Machine-learning estimates, not calculations

We ran ML-estimated DFT-r2SCAN on interstitial W (W_i) diffusion in bixbyite In2O3 in Ia-3, #206 (q = +6) and found that its migration barrier is 1.78 eV.
We ran surrogate DFT-HSE06 on the Ca_B-W_B associate in zinc-blende BN (remark: shallow levels aren't counted) and found that its ε(-2/-1) − Ev is 5.57 eV.
When the Cu_Ge-Sb_Ge associate in Ge-I is calculated with ML-predicted DFT-HSE06, the pairing energy (Cu_Ge′ + Sb_Ge• -> (Cu_Ge–Sb_Ge)×, isolated defects minus complex) is 0.62 eV.
We ran surrogate DFT-HSE06 on the Cl_O-Hf_La associate in hexagonal La2O3 in P-3m1, #164 and found that its pairing energy (Cl_O• + Hf_La• -> (Cl_O–Hf_La)••, isolated defects minus complex) is 0.43 eV.
We ran surrogate DFT-HSE06 on the Sn_Al-V_N associate in wurtzite AlN (remark: shallow levels aren't counted) and found that its Ec − ε(+1/+2) is 2.67 eV.
We ran ML-estimated DFT-HSE06 on the Pt_Si-Sc_Si associate in diamond cubic Si (remark: shallow levels aren't counted) and found that its Ec − ε(0/+1) is 0.65 eV.
We ran ML-predicted DFT-HSE06 on the Co_i-N_i associate in monoclinic HfO2 in P21/c, #14 (remark: shallow levels aren't counted) and found that its ε(+4/+5) − Ev is 0.77 eV.
When Zn on Zr's site next to interstitial Co in monoclinic ZrO2 in P21/c is calculated with ML-DFT-HSE06, the pairing energy (Zn_Zr′′ + Co_i•• -> (Zn_Zr–Co_i)×, isolated defects minus complex) is 1.71 eV.
We ran ML-DFT-HSE06 on the Mg_Hf-Co_i associate in ordered Hf0.5Zr0.5O2 in Pc, #7 (alloy in an ordered configuration) and found that its pairing energy (Mg_Hf′′ + Co_i••• -> (Mg_Hf–Co_i)•, isolated defects minus complex) is 2 eV.
We ran estimated DFT-HSE06 on Ga on Ge's site next to interstitial Fe in α-quartz GeO2 in P3121 and found that its pairing energy (Ga_Ge′ + Fe_i• -> (Ga_Ge–Fe_i)×, isolated defects minus complex) is 1.13 eV.
We ran ML-estimated DFT-HSE06 on Te on O's site next to interstitial Li in wurtzite ZnO in P63mc and found that its pairing energy (Te_O× + Li_i• -> (Te_O–Li_i)•, isolated defects minus complex) is 0.27 eV.
When the V_Ga-V_Zn associate in InGaZnO4 in P2/m, #10 (alloy in an ordered configuration) is calculated with ML-DFT-HSE06 (remark: shallow levels aren't counted), the ε(-2/-1) − Ev is 1.55 eV.
When the Ga_Sc-Ga_Sc associate in cubic Sc2O3 is calculated with ML-estimated DFT-HSE06, the pairing energy (Ga_Sc′′ + Ga_Sc× -> (Ga_Sc–Ga_Sc)′′, isolated defects minus complex) is 0.28 eV.
We ran ML-DFT-r2SCAN on interstitial Bi (Bi_i) diffusion in orthorhombic Si2N2O in Cmc21, #36 (q = +1) and found that its migration barrier is 0.98 eV.
We ran ML-predicted DFT-HSE06 on the Al_W-Se_S associate in 2H-WS2 in P63/mmc, #194 (remark: shallow levels aren't counted) and found that its Ec − ε(-3/-2) is 0.49 eV.
When the Sr_Ga-Ga_i associate in beta-Ga2O3 is calculated with estimated DFT-HSE06, the pairing energy (Sr_Ga′ + Ga_i••• -> (Sr_Ga–Ga_i)••, isolated defects minus complex) is 1.67 eV.